Within ML-r²SCAN, tetragonal Ag2 Cu1 Pt2 Sn1 Y2 (space group P4/mmm) is found to have a plasma frequency of 4.76 eV.

tetragonal Mg2 O3 Ru4 S1 (space group I4/mmm) was studied in ML-r²SCAN, where its plasma frequency equals 4.13 eV.

orthorhombic Pd1 Sr2 Zn3 (space group Pmm2) was studied in ML-r²SCAN, where its plasma frequency equals 5.00 eV.

Within ML-r2SCAN, from the Fermi surface, tetragonal In1 La20 S4 Te12 Zr3 (space group I-4m2) is found to have a mean plasma frequency of 1.86 eV.

Within ML-r²SCAN, tetragonal Co2 Ga2 Sr1 (space group I4/mmm) is found to have a plasma frequency of 1.45 eV.

LaAgAl2 (space group R-3m) was studied in ML-r²SCAN, where its plasma frequency equals 3.31 eV.

Within ML-r²SCAN, cubic Co21 Li6 Mn2 (space group Fm-3m) is found to have a plasma frequency of 4.83 eV.

Within ML-r2SCAN+rVV10, hexagonal Ba2 Rh1 Se9 V3 (space group P-62m) is found to have a plasma frequency of 0.98 eV.

tetragonal Ga2 In1 Pd9 (space group P4/mmm) was studied in ML-r²SCAN, where its plasma frequency equals 4.24 eV.

Within ML-r2SCAN+rVV10, Ba3Ni2Bi8Au3 (space group C2221) is found to have a plasma frequency of 3.08 eV.

tetragonal In2 Rh1 Ti9 (space group P4/mmm) was studied in ML-r²SCAN, where its plasma frequency equals 2.02 eV.

tetragonal Er1 Hg1 Sn1 (space group P4122) was studied in ML-r²SCAN, where its plasma frequency equals 2.83 eV.

tetragonal Ga10 Ir1 La2 (space group I4/mmm) was studied in ML-r²SCAN, where its plasma frequency equals 3.79 eV.

tetragonal Bi2 Ge2 Hg1 (space group P4/mbm) was studied in ML-r2SCAN+rVV10, where its plasma frequency equals 4.40 eV.

trigonal C6 Mo1 Os1 Re8 W2 (space group P-3m1) was studied in ML-r²SCAN, where its plasma frequency equals 4.24 eV.

Within ML-r²SCAN, tetragonal Ag2 Si1 Sn1 Sr1 (space group I4mm) is found to have a plasma frequency of 5.38 eV.